Surrogate-model predictions

orthorhombic Ba2ZnAs2(010) covered by bcc Na(110)
functional: ML-predicted r²SCAN+rVV10
remark: this method failed a lab check: work of separation
work of separation per unit area: 0.35 J/m^2

tetragonal Zr5Te4(100) covered by bcc Ta(100)
functional: ML-predicted r²SCAN+rVV10
work of separation per unit area: 1.84 J/m^2

chalcopyrite-type CuPN2(101) covered by hexagonal Zn(0001)
functional: ML-predicted r²SCAN+rVV10
remark: this method failed a lab check: work of separation
work of separation per unit area: 2 J/m^2

Pmmn TaNi3(001) on C2/m TaTe2(20-1)
functional: ML-predicted r²SCAN+rVV10
work of separation per unit area: 1.67 J/m^2

spinel ZnAl2S4(100) covered by tetragonal VNi3(001)
functional: ML-predicted r²SCAN+rVV10
remark: this method failed a lab check: work of separation
work of separation per unit area: 2.52 J/m^2

hexagonal CdS(10-10) covered by tetragonal Ta3B2(110)
functional: ML-predicted r²SCAN+rVV10
remark: this method failed a lab check: work of separation
work of separation per unit area: 2.25 J/m^2

CaFe2O4-type SrY2O4(001) covered by trirutile Bi2MgO6(110)
functional: ML-predicted r²SCAN+rVV10
work of separation per unit area: 1.75 J/m^2

hexagonal Co(10-11) covered by fcc Pd(110)
functional: ML-predicted r²SCAN+rVV10
work of separation per unit area: 3.43 J/m^2